ML estimates for known or invented materials (not simulated directly).

With ML-GW (G₀W₀@HSE06), we obtain for Ag2ZnGeTe4 (space group I-4) an estimated energy gap of 1.0 eV. Calculations on rhombohedral BeO$_{7}$Si$_{3}$ (space group R$\bar{3}$) with ML-DFT-HSE06 yield an estimated energy gap of 7.5 eV. With ML-DD-r2SCANH, we obtain for rhombohedral CoGe$_{6}$Na$_{9}$O$_{18}$ (space group R3c) an estimated energy gap of 5.7 eV. Calculations on BiTiTaO6 (space group Pna21) with ML-DFT-HSE06 yield an estimated energy gap of 4.0 eV. Calculations on rhombohedral AgLuO$_{2}$ (space group R$\bar{3}$m) with ML-DFT-HSE06 yield an estimated energy gap of 3.6 eV. Calculations on triclinic Au$_{24}$Sc$_{23}$Se$_{24}$Tc (space group P1) with ML-DFT-HSE06 yield an estimated energy gap of 0.6 eV. With ML-DFT-HSE06, we obtain for Zn4Sb2Te3 (space group P-4m2) an estimated energy gap of 1.3 eV. With ML-DFT-HSE06, we obtain for Na4Ba3PuS8 (space group R-3m) an estimated energy gap of 1.3 eV. Calculations on C14H9BrN4O (space group C2/m) with ML-DFT-HSE06 yield an estimated energy gap of 3.2 eV. With ML-DFT-HSE06, we obtain for As2 Ga1 Rb1 Si7 (space group No. 6) an estimated energy gap of 0.9 eV. With ML-DFT-HSE06, we obtain for hexagonal Be$_{2}$CN$_{2}$O (space group P6$_{3}$mc) an estimated energy gap of 4.4 eV. Calculations on orthorhombic F$_{5}$Tl$_{3}$Zn (space group Amm2) with ML-DFT-HSE06 yield an estimated energy gap of 4.0 eV.